Machine-learning estimates, not calculations

{"compound": "quartz-type GeO2", "system": "Si substituting for Ge adjacent to the Cu_i defect", "method": "ML-predicted HSE06", "binding energy when E_F lies at the host's own trapped hole's level [eV]": 0.03}
{"compound": "alpha-Ge", "system": "potassium in an interstitial position next to vanadium in an interstitial position", "method": "ML-predicted HSE06", "remark": "shallow levels aren't counted", "(2+/+) charge transition level above the VBM [eV]": 0.39}
{"compound": "AlAs", "system": "Ga atom at an interstitial site in charge state -1, zinc-blende", "method": "estimated r2SCAN", "hopping barrier for long-range diffusion [eV]": 1.04}
{"compound": "zinc-blende GaAs", "system": "substitutional Sr on the Ga sublattice diffusing with a Ga vacancy, q = -4", "method": "surrogate HSE06", "energy barrier for diffusion (excluding formation) [eV]": 2.41}
{"compound": "c-BN", "system": "nearest-neighbor pair of Si replacing a N atom and a Be_B substitution", "method": "ML-HSE06", "remark": "shallow levels aren't counted", "0/-1 level, VBM-referenced [eV]": 2.59}
{"compound": "bulk 2H-MoS2", "system": "V_S defect paired with the Ge_Mo substitutional defect at nearest-neighbour distance", "method": "surrogate HSE06", "remark": "shallow levels aren't counted", "distance of the 0/-1 level below the conduction band [eV]": 1.3}
{"compound": "wurtzite GaN", "space_group": "P63mc", "system": "first-neighbour pair formed by a vacancy left by a missing Ga atom and the Li interstitial", "method": "estimated HSE06", "binding energy at E_F = the valence band's top [eV]": 0.37}
{"compound": "HfZrO4", "space_group": "Pc", "system": "Sr on the Hf site beside substitutional Na on the Zr sublattice, an ordered alloy", "method": "ML-HSE06", "complex binding energy, Na_Zr(-1) + Sr_Hf(0) → Na_Zr–Sr_Hf(-1) [eV]": 1.16}
{"compound": "wurtzite AlN", "system": "Al in place of one N atom paired with a N interstitial", "method": "estimated HSE06", "binding energy (positive if they attract) (Al_N(+2) + N_i(-1) → Al_N–N_i(+1)) [eV]": 5.11}
{"compound": "cubic diamond (C)", "system": "substitutional F on the C site directly beside an interstitial Li atom", "method": "ML-HSE06", "pair binding energy at total charge +2 [eV]": 0.88}
{"compound": "zinc-blende CdTe", "system": "+1 state of F_Te bound to a nearest-neighbour Te vacancy", "method": "estimated r2SCAN", "hopping barrier for long-range diffusion [eV]": 1.63}
{"compound": "bixbyite Y2O3", "system": "As on Y's site next to N on O's site", "method": "ML-estimated HSE06", "binding energy of the -1 complex [eV]": 1.08}